# Approximate values from a learned model for real and hypothetical materials

We ran ML-r2SCAN+rVV10 on amorphous Si68Ni20Zr12 oxide (remark: a learned potential made the glass) and found that its ΔEf is -2.88 eV atom⁻¹. When an oxygen interstitial in BaYCuO3 [Cmcm] is calculated with ML-r2SCAN with HSE06 band edges (remark: further charges may be stable), the (+/0) defect level above the top of the valence band is 0.58 eV. We ran ML-r²SCAN on Ru6Cu3Sb8 [P1] and found that its Drude plasma frequency is 1.68 eV. We ran ML-r2SCAN+rVV10 on amorphous 94.2TeO2-5.8Nb2O5 (mol%) (remark: a learned potential made the glass) and found that its ΔEf is -1.30 eV atom⁻¹. When CuAg3Pd12 [P4/mmm] is calculated with ML-r²SCAN, the Drude plasma frequency is 5.76 eV. When 3C-Ag(111)/hexagonal CaAgP(10-10) is calculated with ML-r2SCAN+rVV10 (remark: this method failed a lab check), the work of separation is 1.74 J/m^2. We ran ML-r²SCAN on the Ta impurity in Ru at T = 650 K and found that its free energy of grain boundary segregation is -0.26 eV. When amorphous 49.3In2O3-50.7SiO2 (mol%) is calculated with ML-r²SCAN (remark: a learned potential made the glass), the εs is 11.6.